According to ML-r2SCAN shifted to the HSE06 gap, trigonal Li5NdZn3CdW4O20 (space group P3m1, #156) has a birefringence at long wavelengths of 0.048.

According to ML-r2SCAN shifted to the HSE06 gap, tetragonal LiCeOP (space group P4/nmm, #129) has a birefringence at long wavelengths of 0.72.

At the ML-r2SCAN shifted to the HSE06 gap level, tetragonal RbNa2AsO4 (space group I-42m, #121) shows a birefringence at long wavelengths of 0.0047.

At the ML-r2SCAN+rVV10 shifted to the HSE06 gap level, orthorhombic Li2HgSeCl2 (space group Cmc21, #36) shows a birefringence at long wavelengths of 0.100.

At the ML-r2SCAN+rVV10 shifted to the HSE06 gap level, orthorhombic TlCeHgS3 (space group Cmcm, #63) shows a birefringence at long wavelengths of 0.140.

According to ML-r2SCAN+rVV10 shifted to the HSE06 gap, monoclinic Sr3Br14 (space group P21/c, #14) has a birefringence at long wavelengths of 0.87.

At the ML-r2SCAN+rVV10 shifted to the HSE06 gap level, monoclinic C8Li8At2O (space group P21, #4) shows a birefringence at long wavelengths of 0.252.

According to ML-r2SCAN shifted to the HSE06 gap, rhombohedral SnReF6 (space group R-3, #148) has a birefringence at long wavelengths of 0.0172.

According to ML-r2SCAN+rVV10 shifted to the HSE06 gap, rhombohedral FrRbAl2F8 (space group R-3, #148) has a birefringence at long wavelengths of 0.0023.

According to ML-r2SCAN shifted to the HSE06 gap, monoclinic BaFe2SiO6 (space group C2/c, #15) has a birefringence at long wavelengths of 0.090.

At the ML-r2SCAN shifted to the HSE06 gap level, trigonal PbPtTeO6 (space group P-31c, #163) shows a birefringence at long wavelengths of 0.102.

At the ML-r2SCAN+U+rVV10 shifted to the HSE06 gap level, trigonal Ni3Ti2O5(OH)4 (space group P31m, #157) shows a birefringence at long wavelengths of 0.052.

At the ML-r2SCAN+rVV10 shifted to the HSE06 gap level, C20H8F12N2O8Ru2 (space group P-1) shows a birefringence at long wavelengths of 0.35.

At the ML-r2SCAN shifted to the HSE06 gap level, RbBa3TaO6 (space group R-3c) shows a birefringence at long wavelengths of 0.0232.

At the ML-r2SCAN+U shifted to the HSE06 gap level, triclinic Cs3DyCrFe3O10 (space group P-1, #2) shows a birefringence at long wavelengths of 0.140.

At the ML-r2SCAN shifted to the HSE06 gap level, SrZn2CdBr6Cl2 (space group P212121) shows a birefringence at long wavelengths of 0.028.